# Neural-network predictions (not calculations)

Task: estimate the ML-r2SCAN+rVV10 with HSE06 band edges result for the HfS$_{2}$(0001) (P$\bar{3}$m1)/AlN(10$\bar{1}$0) (P6$_{3}$mc) interface.
Answer: band offset VBM(HfS$_{2}$) − VBM(AlN) 0.06 eV

Task: estimate the ML-r2SCAN+rVV10 with HSE06 band edges result for the InP(110) (F$\bar{4}$3m)/GeS(001) (Pnma) interface.
Answer: band offset VBM(InP) − VBM(GeS) -0.31 eV

Task: estimate the ML-r2SCAN+rVV10 with HSE06 band edges result for P63/mmc K3Sb(0001) on R-3m CuInO2(01-12).
Answer: band offset VBM(K$_{3}$Sb) − VBM(CuInO$_{2}$) 1.31 eV

Task: estimate the ML-r2SCAN+rVV10 with HSE06 band edges result for P-3c1 Mg4Ta2O9(0001) on Fm-3m NaH(100).
Answer: band offset VBM(Mg$_{4}$Ta$_{2}$O$_{9}$) − VBM(NaH) -1.74 eV

Q: What does ML-r2SCAN+rVV10 with HSE06 band edges give for Fd-3m ZnAl2S4(100) on P-3m1 SrMg2N2(0001), fit 2?
A: The band offset VBM(ZnAl$_{2}$S$_{4}$) − VBM(SrMg$_{2}$N$_{2}$) is -1.93 eV.

Task: estimate the ML-r2SCAN+rVV10 with HSE06 band edges result for the Bi$_{2}$O$_{3}$(010) (P2$_{1}$/c)/Sr$_{2}$Ta$_{2}$O$_{7}$(010) (Cmcm) interface, fit 2.
Answer: band offset VBM(Bi$_{2}$O$_{3}$) − VBM(Sr$_{2}$Ta$_{2}$O$_{7}$) 1.53 eV

Q: What does ML-r2SCAN+rVV10 with HSE06 band edges give for the InGaSb$_{2}$(001) (P$\bar{4}$m2) [zincblende (100)]/CuAlS$_{2}$(110) (I$\bar{4}$2d) interface?
A: The band offset VBM(InGaSb$_{2}$) − VBM(CuAlS$_{2}$) is 1.49 eV.

Task: estimate the ML-r2SCAN+rVV10 with HSE06 band edges result for the AlAs(110) (F$\bar{4}$3m)/MgH$_{2}$(110) (P4$_{2}$/mnm) interface.
Answer: band offset VBM(AlAs) − VBM(MgH$_{2}$) 2.35 eV

Q: What does ML-r2SCAN+rVV10 with HSE06 band edges give for the PdF$_{4}$(100) (Fdd2)/Dy$_{2}$O$_{3}$(110) (Ia$\bar{3}$) interface (remark: 4f levels left out)?
A: The band offset VBM(PdF$_{4}$) − VBM(Dy$_{2}$O$_{3}$) is -0.95 eV.

Task: estimate the ML-r2SCAN+rVV10 with HSE06 band edges result for the CaS(100) (Fm$\bar{3}$m)/Ca$_{2}$ZnN$_{2}$(001) (I4/mmm) interface.
Answer: band offset VBM(CaS) − VBM(Ca$_{2}$ZnN$_{2}$) -1.39 eV

Q: What does ML-r2SCAN+rVV10 with HSE06 band edges give for the CdCl$_{2}$(0001) (R$\bar{3}$m)/KBr(100) (Fm$\bar{3}$m) interface?
A: The band offset VBM(CdCl$_{2}$) − VBM(KBr) is -2.19 eV.

Q: What does ML-r2SCAN+rVV10 with HSE06 band edges give for the Ba$_{4}$Sb$_{2}$O(001) (I4/mmm)/CaSnO$_{3}$(01$\bar{1}$2) (R$\bar{3}$) interface?
A: The band offset VBM(Ba$_{4}$Sb$_{2}$O) − VBM(CaSnO$_{3}$) is 3.76 eV.